| Crystal | Symmetry | System | Theory | Remark | Result |
|---|---|---|---|---|---|
| La2Si2O7 | P-1 | - | ML-r2SCAN+U, with HSE06's ε∞ | - | static εr 14.3 |
| β-Ga2O3(100) with a Mg2Au overlayer | - | - | ML-r2SCAN | - | interfacial energy σ -3.14 J/m^2 |
| Li5TaO5 | C2/m | Co on Li's site | ML-HSE06 | further charges may be stable | acceptor ionization energy (0/1-) 4.79 eV |
| Ni3TaNbO8 | Pc | - | ML-HSE06 | - | predicted E_gap 3.81 eV |